Neural-network predictions for materials that may not exist (not simulated directly).

amorphous As6Se39Te55
functional: ML-r²SCAN+rVV10
remark: a learned potential made the glass
density: 5.23 g/cm³

Y$_{0.58}$Hf$_{0.42}$O$_{1.71}$ glass
functional: ML-r²SCAN+rVV10
remark: a learned potential made the glass
density: 7.01 g/cm³

amorphous Ge19S66Te15
functional: ML-r²SCAN+rVV10
remark: a learned potential made the glass
density: 3.10 g/cm³

B$_{0.56}$P$_{0.44}$O$_{1.94}$ glass
functional: ML-r²SCAN+rVV10
remark: a learned potential made the glass
density: 2.29 g/cm³

Ge$_{0.33}$Si$_{0.06}$S$_{0.61}$ glass
functional: ML-r²SCAN+rVV10
remark: a learned potential made the glass
density: 2.94 g/cm³

Mo$_{0.6}$B$_{0.23}$P$_{0.17}$ glass
functional: ML-r2SCAN
remark: a learned potential made the glass
density: 8.26 g/cm³

hafnium magnesium tantalum silicon oxynitride glass (Mg/(Hf+Mg+Ta+Si) = 0.16, Ta/(Hf+Mg+Ta+Si) = 0.14, Si/(Hf+Mg+Ta+Si) = 0.04, N/(N+O) = 0.11)
functional: ML-r²SCAN+rVV10
remark: a learned potential made the glass
density: 8.48 g/cm³

zirconium lithium oxynitride glass (Li/(Zr+Li) = 0.41, N/(N+O) = 0.2)
functional: ML-r²SCAN+rVV10
remark: a learned potential made the glass
density: 4.67 g/cm³

Ga$_{0.46}$In$_{0.33}$Te$_{0.21}$O$_{1.6}$ glass
functional: ML-r²SCAN+rVV10
remark: a learned potential made the glass
density: 5.82 g/cm³

Al$_{0.23}$Ge$_{0.15}$Se$_{0.62}$ glass
functional: ML-r²SCAN+rVV10
remark: a learned potential made the glass
density: 4.03 g/cm³

silicon magnesium oxynitride glass (Mg/(Si+Mg) = 0.22, N/(N+O) = 0.5)
functional: ML-r²SCAN+rVV10
remark: a learned potential made the glass
density: 2.82 g/cm³

amorphous Al40Y38Ir22 oxynitride with 17% N
functional: ML-r²SCAN+rVV10
remark: a learned potential made the glass
density: 5.55 g/cm³

Sn$_{0.5}$In$_{0.35}$Ga$_{0.15}$O$_x$ glass
functional: ML-r²SCAN+rVV10
remark: a learned potential made the glass
density: 6.55 g/cm³

Ge$_{0.3}$Sb$_{0.05}$Se$_{0.65}$ glass
functional: ML-r²SCAN+rVV10
remark: a learned potential made the glass
density: 4.29 g/cm³

Mg$_{0.55}$Zr$_{0.38}$Al$_{0.07}$O$_{1.42}$ glass
functional: ML-r²SCAN+rVV10
remark: a learned potential made the glass
density: 4.19 g/cm³

Si$_{0.68}$Na$_{0.32}$O$_{1.52}$ glass
functional: ML-r²SCAN+rVV10
remark: a learned potential made the glass
density: 2.33 g/cm³

Hf$_{0.66}$Al$_{0.22}$Mg$_{0.12}$O$_{1.77}$ glass
functional: ML-r²SCAN+rVV10
remark: a learned potential made the glass
density: 7.87 g/cm³

Si$_{0.63}$Zr$_{0.37}$O$_2$ glass
functional: ML-r²SCAN+rVV10
remark: a learned potential made the glass
density: 3.28 g/cm³

silicon zirconium oxynitride glass (Zr/(Si+Zr) = 0.22, N/(N+O) = 0.46)
functional: ML-r²SCAN+rVV10
remark: a learned potential made the glass
density: 3.37 g/cm³

Co$_{0.51}$Ni$_{0.42}$Al$_{0.07}$ glass
functional: ML-r2SCAN
remark: a learned potential made the glass
density: 8.49 g/cm³

Mg$_{0.52}$Hf$_{0.48}$O$_{1.48}$ glass
functional: ML-r²SCAN+rVV10
remark: a learned potential made the glass
density: 6.87 g/cm³

aluminum silicon oxynitride glass (Si/(Al+Si) = 0.39, N/(N+O) = 0.45)
functional: ML-r²SCAN+rVV10
remark: a learned potential made the glass
density: 3.00 g/cm³

amorphous Al56Si23B21 oxide
functional: ML-r²SCAN+rVV10
remark: a learned potential made the glass
density: 2.64 g/cm³

Ta$_{0.69}$Te$_{0.22}$W$_{0.09}$O$_{2.44}$ glass
functional: ML-r²SCAN+rVV10
remark: a learned potential made the glass
density: 6.87 g/cm³

Ti$_{0.8}$Ta$_{0.2}$O$_{2.1}$ glass
functional: ML-r²SCAN+rVV10
remark: a learned potential made the glass
density: 4.93 g/cm³

Sn$_{0.49}$In$_{0.35}$Ga$_{0.1}$Ti$_{0.06}$O$_{1.78}$ glass
functional: ML-r²SCAN+rVV10
remark: a learned potential made the glass
density: 6.46 g/cm³

Ti$_{0.22}$B$_{0.1}$P$_{0.17}$Te$_{0.51}$ glass
functional: ML-r2SCAN
remark: a learned potential made the glass
density: 4.81 g/cm³

amorphous Sn82Hf8S5In5 oxide
functional: ML-r²SCAN+rVV10
remark: a learned potential made the glass
density: 6.61 g/cm³

Co$_{0.82}$B$_{0.1}$C$_{0.08}$ glass
functional: ML-r2SCAN
remark: a learned potential made the glass
density: 8.45 g/cm³

amorphous Si65Al30B5 oxynitride with 30% N
functional: ML-r²SCAN+rVV10
remark: a learned potential made the glass
density: 2.69 g/cm³

Si$_{0.79}$La$_{0.21}$O$_{1.9}$ glass
functional: ML-r²SCAN+rVV10
remark: a learned potential made the glass
density: 3.23 g/cm³

amorphous Si54Zr46 oxide
functional: ML-r²SCAN+rVV10
remark: a learned potential made the glass
density: 3.62 g/cm³